Crystal & Space group & Theory & Debye temperature [K] \\
\hline
Zr6V14Ir7C12 & P63/mmc & ML-r²SCAN & 545 \\